Approximate values from a learned model for possibly hypothetical materials (not simulated directly).

Task: estimate the ML-r2SCAN+U result for BaGa<sub>3</sub>Fe<sub>9</sub>O<sub>19</sub> (P6<sub>3</sub>mc, #186).
Answer: effective mass of electrons 5 mₑ

Q: What does ML-HSE06 with spin-orbit coupling where it matters, over all directions give for TlLu(CO<sub>3</sub>)<sub>2</sub> (C2/c, #15)?
A: The effective mass of electrons is 1.3 mₑ.

Q: What does ML-r2SCAN, without spin-orbit coupling give for SnIBr (R-3m)?
A: The effective mass of electrons is 0.4 mₑ.

Q: What does ML-r2SCAN+rVV10 give for Li<sub>3</sub>Sb<sub>2</sub>AsP<sub>6</sub>Se<sub>18</sub> (P2<sub>1</sub>, #4)?
A: The effective mass of electrons is 1.5 mₑ.

Q: What does ML-r2SCAN give for TiTeO4 (Pna21)?
A: The effective mass of electrons is 2.6 mₑ.

Q: What does ML-r2SCAN give for AgCuNpS<sub>3</sub> (Cmcm, #63)?
A: The effective mass of electrons is 4 mₑ.

Task: estimate the ML-r2SCAN+rVV10 result for K<sub>3</sub>Cs<sub>3</sub>MgBr<sub>8</sub> (R-3m, #166).
Answer: effective mass of electrons 0.4 mₑ

Task: estimate the ML-r2SCAN+U+rVV10 result for K<sub>3</sub>Na<sub>4</sub>Li<sub>2</sub>Ce<sub>2</sub>VCl<sub>18</sub> (P-1, #2).
Answer: effective mass of electrons 23 mₑ

Task: estimate the ML-r2SCAN+rVV10 result for Ba<sub>2</sub>Ca<sub>2</sub>BiAsO (I4mm, #107).
Answer: effective mass of electrons 0.21 mₑ

Q: What does ML-r2SCAN give for Li<sub>2</sub>Sn<sub>2</sub>Se<sub>3</sub> (C2/c, #15)?
A: The effective mass of electrons is 0.3 mₑ.

Q: What does ML-r2SCAN give for Ba3PtGa10O20 (C2/m)?
A: The effective mass of electrons is 0.6 mₑ.

Task: estimate the ML-r2SCAN+U+rVV10 result for Fr<sub>2</sub>MnMoBr<sub>5</sub>Cl<sub>3</sub> (P-1, #2).
Answer: effective mass of electrons 3 mₑ

Task: estimate the ML-r2SCAN+rVV10 result for Ba<sub>3</sub>Al<sub>2</sub>Te<sub>6</sub> (C2/c, #15).
Answer: effective mass of electrons 0.9 mₑ

Task: estimate the ML-r2SCAN result for In<sub>2</sub>Sn<sub>3</sub>OF<sub>12</sub> (R-3m, #166).
Answer: effective mass of electrons 1.0 mₑ

Task: estimate the ML-r2SCAN+rVV10 result for BiNbF<sub>8</sub> (P2<sub>1</sub>/m, #11).
Answer: effective mass of electrons 9 mₑ

Q: What does ML-r2SCAN+rVV10 give for K<sub>2</sub>BaCdP<sub>2</sub> (Pmc2<sub>1</sub>, #26)?
A: The effective mass of electrons is 0.19 mₑ.

Q: What does ML-HSE06 with spin-orbit coupling where it matters, over all directions give for Ca<sub>2</sub>MgO<sub>3</sub> (Cmc2<sub>1</sub>, #36)?
A: The effective mass of electrons is 0.5 mₑ.

Q: What does ML-r2SCAN+rVV10 give for Ga<sub>2</sub>Te<sub>2</sub>Se (Cc, #9)?
A: The effective mass of electrons is 0.3 mₑ.

Task: estimate the ML-r2SCAN+U result for Sr<sub>2</sub>FeLu<sub>2</sub>O<sub>9</sub> (P3m1, #156).
Answer: effective mass of electrons 3 mₑ

Task: estimate the ML-r2SCAN+rVV10 result for PdZr<sub>5</sub>Mo<sub>12</sub>O<sub>48</sub> (P-3, #147).
Answer: effective mass of electrons 5 mₑ

Task: estimate the ML-r2SCAN result for Cs<sub>3</sub>CoSn<sub>4</sub> (Pmmn, #59).
Answer: effective mass of electrons 1.0 mₑ

Q: What does ML-r2SCAN+rVV10 give for Rb<sub>2</sub>AuAsS<sub>4</sub> (Pbcm, #57)?
A: The effective mass of electrons is 0.6 mₑ.

Q: What does ML-r2SCAN give for PdScF6 (P-1)?
A: The effective mass of electrons is 8 mₑ.

Task: estimate the ML-r2SCAN result for quadruple perovskite YCu<sub>3</sub>Cr<sub>4</sub>O<sub>12</sub>.
Answer: effective mass of electrons 6 mₑ